Estimates, from a fitted model

compound | ML-estimated Young's modulus [GPa]
GeC | 368
Cr₂O (space group Fddd) | 224
Nb₇.₃Fe₅.₇ | 223
TaAl₄Co (space group P6̄2m) | 226
Os₀.₉₅Ru₀.₀₅ | 649
K₃TbO₃ (space group P2₁3) | 51
CTa₀.₈V₀.₂ | 505
Mn7Ta6 | 264
BS₃ | 24.9
Mn₀.₄₂Co₀.₅₈NiGe | 166
NaSrF₃ | 73
RuZrMoC₃ | 373
Cu2MoB4 | 316
AlCo₆SiC₄ | 270
Mo₇Nb₃C₇N₃ | 528
Dy₂Mg₃Mn₂Ge₄ | 123